Surrogate-model predictions for real and hypothetical materials (not first-principles results)

When rhombohedral HgSrTeSe in R3m is calculated with ML-r2SCAN+rVV10 and r2SCAN, the piezoelectric stress coefficient e_33 maximized over crystal orientation is 0.39 C m⁻².

We ran ML-r2SCAN on rhombohedral Y₈Sn₃OSe₄ in R3̄m and found that its imaginary part of the interband dielectric function at 3 eV is 8.4.

We ran ML-r2SCAN+rVV10 on rhombohedral KPuS₂ in R3̄m and found that its solar-weighted absorptance of an optically thick sample is 80.6 %.

We ran ML-r2SCAN+U on CoMn2V3(AsO4)6 in P1 and found that its maximum sphere-projected spin moment is 4.19 μ_B.

We ran ML-r2SCAN on monoclinic La₂Y₂Ir in C2/m and found that its universal anisotropy is 0.55.

When cubic Ca₅Nb₃Co₄₅Sn₂ in Pm3̄m is calculated with ML-r2SCAN, the Fermi-level density of states g(E_F) in the presence of SOC is 0.80 per eV per atom.

When monoclinic ordered K₀.₅Na₁.₅MoI₁.₅Cl₄.₅O₁₈ in P2₁ is calculated with ML-r2SCAN, the r2SCAN E_g w/o SOC is 2.99 eV.

When hexagonal RbTi₅TlTc₂O₁₅ in P6₄ is calculated with ML-r2SCAN+U, the cell volume per atom is 12.7 Å3/atom.

We ran ML-r2SCAN on hexagonal BeSi₂B₂ in P6₃mc and found that its valence-band separation E_v1 − E_v2 is 0.007 eV.

We ran ML-r2SCAN shifted to the HSE06 gap on NaTlF2 in P21/m and found that its direct contribution to the absorption coefficient at 589 nm is 0.0 per μm.

We ran ML-r2SCAN shifted to the HSE06 gap on GaVO4 in P31m and found that its direct contribution to the absorption coefficient at 589 nm is 0.0 per μm.

When tetragonal GdBi₂O₄Br in P4/mmm is calculated with ML-r2SCAN, the hole mass parallel to the c-axis is 1.36 m0.

When tetragonal Sr₄Hf₂Mn₉Be₃O₂₀ in I4̄ is calculated with ML-r2SCAN, the m*_DOS (electrons) is 0.47 m0.

We ran ML-r2SCAN on tetragonal PrPdPtZn in I4̄m2 and found that its ε′(633 nm) is -1.1.

We ran ML-r2SCAN shifted to the HSE06 gap on tetragonal Ba₄Zr₃RuO₁₂ in P4/mmm and found that its long-wavelength refractive index is 2.18.

When AgAuAl2Te4 in I-42m is calculated with ML-HSE06, the predicted spin-orbit-corrected direct band-gap energy is 0.97 eV.

When orthorhombic C₄H₁₁NO₂S in Pmn2₁ is calculated with ML-r2SCAN+rVV10, the mass per unit volume is 1.42 g/cm^3.

We ran ML-r2SCAN on triclinic SrAs₂P in P1̄ and found that its (ρλ)_max (worst transport axis) is 830 ×10⁻¹⁶ Ω m².

When orthorhombic La₅Y₅Se₈N₂O₄ in I222 is calculated with ML-r2SCAN, the electronic contribution to the polarizability is 74 Å³ per formula unit.

We ran ML-r2SCAN on orthorhombic strontium digermanide in Cmcm and found that its F_vib(1000 K) is -475 meV per atom.

We ran ML-PBEsol on orthorhombic CaLa₂Mg₂Ta₂Co₈ in Cmcm and found that its lowest energy among non-FM spin configurations, referenced to FM is -4 meV per magnetic atom.

When trigonal Ti₂Ag₃ in P312 is calculated with ML-r2SCAN, the elastic stiffness constant C44 is 44.4 GPa.

When orthorhombic Mg₄InGe₃ in Pmm2 is calculated with ML-r2SCAN, the CIE 1976 lightness is 77.9.

When monoclinic SrZnSn₆Te₂Pb in Cc is calculated with ML-r2SCAN, the universal anisotropy is 1.32.

When Sc2Tl3Au2Zn in P-4m2 is calculated with ML-r2SCAN, the Young modulus is 59 GPa.

When tetragonal PtRu₂O₆ in P4₂/mnm is calculated with ML-r2SCAN, the maximum phonon gap is 65 1/cm.

We ran ML-r2SCAN on orthorhombic Sr₂Y(PO₄)₂ in P2₁2₁2 and found that its predicted smallest direct gap is 2.21 eV.

When monoclinic C₁₂H₈LuO₁₀ in C2/m is calculated with ML-r2SCAN+rVV10, the predicted change in band gap per unit volumetric strain is 1.82 eV.

We ran ML-r2SCAN on rhombohedral AgYV₂Se₄ in R3m and found that its cohesive energy per atom is 4.43 eV per atom.

When rhombohedral Ir₂RhAl₃ in R3̄ is calculated with ML-r2SCAN, the minimum unscreened plasma energy over polarizations is 4.35 eV.

We ran ML-r2SCAN+rVV10 on rhombohedral BaSrNiZn in R3m and found that its universal anisotropy is 2.25.

When orthorhombic Zn₂CaTe₃ in Immm is calculated with ML-r2SCAN+rVV10, the F_vib(50 K) is 19.5 meV per atom.